Estimated by a model fitted to DFT

formula & method & remark & work of separation W$_{sep}$ [J/m2] \\
\hline
FeAs$_2$(001) (Pnnm) with a 4H SiC(0001)A overlayer & surrogate r2SCAN+rVV10 & - & 3.1 \\
RbCl(100) (Fm$\bar{3}$m) with an Yb(100) (Fm$\bar{3}$m) overlayer & surrogate r2SCAN+rVV10 & this method failed a lab check: work of separation & 0.3 \\
Li(111) (Im$\bar{3}$m) with a CuAu(110) (P4/mmm) overlayer & surrogate r2SCAN+rVV10 & - & 2.4 \\
P42/mnm CoGa3(001) on I4/mmm TiAl3(001) & surrogate r2SCAN+rVV10 & - & 3.6 \\
Fm-3m NbN(100) on I4/m Ta4N5(001) & surrogate r2SCAN+rVV10 & - & 4 \\
AuI(001) (P4$_2$/ncm) with a ZrTe$_3$(001) (P2$_1$/m) overlayer & surrogate r2SCAN+rVV10 & this method failed a lab check: work of separation & 0.2 \\
ScSi(010) (Cmcm) with a NbB$_2$(10$\bar{1}$1) (P6/mmm) overlayer & surrogate r2SCAN+rVV10 & - & 2.2 \\
Be(0001)/Ga$_2$O$_3$(010) (β-gallia structure) interface & surrogate r2SCAN+rVV10 & this method failed a lab check: a work of adhesion's change between two substrates & 2.3 \\